Estimated by a model fitted to DFT

Crystal & Symmetry & Case & Theory & Remark & Result \\
\hline
β-silicon nitride & - & B–Li defect pair (B_Si–Li_Si) & ML-HSE06 & shallow levels aren't counted & transition level above valence band (0/-1) 1.02 eV \\
rhombohedral lanthanum aluminate & - & aluminum–lanthanum divacancy (V_Al–V_La) & ML-HSE06 & - & binding energy (positive if they attract) (v_Al(0) + v_La(-2) → v_Al–v_La(-2)) 0.99 eV \\
diamond cubic Si & Fd-3m & Pt on Si's site next to interstitial Ni & surrogate HSE06 & shallow levels aren't counted & transition level above valence band (+1/0) 0.25 eV \\
molybdenite (molybdenum disulfide) & P6₃/mmc, no. 194 & Ge–vacancy defect pair (Ge_Mo–V_Mo) & estimated HSE06 & - & binding energy (positive if they attract) (Ge_Mo(-1) + v_Mo(-1) → Ge_Mo–v_Mo(-2)) 0.6 eV \\
CdTe & F-43m & Se migration by the vacancy mechanism, zinc-blende, on Te's site, paired with a vacancy of Te, charge 0 & ML-predicted HSE06 & - & migration barrier 1.71 eV \\
TiN & Fm-3m & Hf migration by the vacancy mechanism, rock-salt, on N's site, paired with a vacancy of N & ML-r²SCAN & - & migration barrier 3.76 eV \\
fcc Rh & Fm3̄m & Cl–vacancy pair moving on the Rh sublattice & surrogate r²SCAN & - & migration barrier 1.16 eV \\
GaN (gallium nitride) & - & Cl–O defect pair (Cl_N–Oᵢ) & estimated HSE06 & shallow levels aren't counted & transition level above valence band (+2/0) 1.41 eV \\
diamond-cubic Ge & Fd-3m & O on Ge's site next to interstitial O & ML-predicted HSE06 & - & binding energy (positive if they attract) (O_Ge(+1) + O_i(0) → O_Ge–O_i(+1)) 1.03 eV \\
h-BN & P63/mmc & B on N's site next to interstitial Na & surrogate HSE06 & - & binding energy (positive if they attract) (between neutral defects) 3.45 eV \\
orthorhombic Si₂N₂O (disilicon dinitride oxide) & Cmc2₁, no. 36 & Cᵢ migration, orthorhombic, +2 charge state & ML-r²SCAN & - & migration barrier 1.42 eV \\
GaSb (gallium antimonide) & - & B–S defect pair (B_Ga–S_Sb) & estimated HSE06 & - & binding energy (positive if they attract) (B_Ga(0) + S_Sb(-1) → B_Ga–S_Sb(-1)) 0.04 eV \\
monoclinic hafnium oxide & P2₁/c, no. 14 & F–Fe defect pair (F_O–Fe_Hf) & ML-estimated HSE06 & - & binding energy (positive if they attract) (F_O(+1) + Fe_Hf(0) → F_O–Fe_Hf(+1)) 0.18 eV \\
low quartz (silica) & - & Mg–Sb defect pair (Mg_Si–Sb_Si) & ML-estimated HSE06 & shallow levels aren't counted & transition level below conduction band (+1/0) 6.02 eV \\
zincblende SiGe & F-43m, no. 216 & N–Sn defect pair (N_Ge–Sn_Si), chemically ordered alloy & ML-estimated HSE06 & - & binding energy (positive if they attract) (N_Ge(+1) + Sn_Si(0) → N_Ge–Sn_Si(+1)) 0.57 eV \\
bixbyite indium oxide & Ia-3, no. 206 & complex of Sn incorporated on the In sublattice and an interstitial vanadium atom & ML-predicted HSE06 & shallow levels aren't counted & transition level above valence band (+3/+2) 1.99 eV \\
diamond (carbon) & - & F–C defect pair (F_C–Cᵢ) & estimated HSE06 & shallow levels aren't counted & transition level above valence band (-1/-2) 5.03 eV \\
cubic yttrium oxide & - & Sn–Mn defect pair (Sn_Y–Mnᵢ) & ML-predicted HSE06 & shallow levels aren't counted & transition level below conduction band (+2/+1) 2.32 eV \\
hexagonal SiC (silicon carbide) & P6₃mc, no. 186 & Coᵢ migration, 4H, +3 charge state & ML-predicted HSE06 & - & migration barrier 3.15 eV \\
GeO2 & P3121 & Br migration by the vacancy mechanism, α-quartz, on O's site, paired with a vacancy of O, charge +3 & ML-predicted HSE06 & - & migration barrier 2.79 eV \\
monoclinic zirconia & - & Fe–Ta defect pair (Fe_Zr–Ta_Zr) & estimated HSE06 & - & binding energy (positive if they attract) (Fe_Zr(+1) + Ta_Zr(+1) → Fe_Zr–Ta_Zr(+2)) -0.11 eV \\
2H-WSe2 & P63/mmc & C on W's site next to Ti on W's site & ML-HSE06 & - & binding energy (positive if they attract) (C_W(0) + Ti_W(-1) → C_W–Ti_W(-1)) 0.45 eV \\
AlAs (aluminum arsenide) & - & Si–Fe defect pair (Si_Al–Feᵢ) & estimated HSE06 & shallow levels aren't counted & transition level below conduction band (+2/+1) 1.49 eV \\
ZnO & P63mc & Zr migration by the interstitial mechanism, wurtzite, charge +2 & estimated HSE06 & - & migration barrier 1.23 eV \\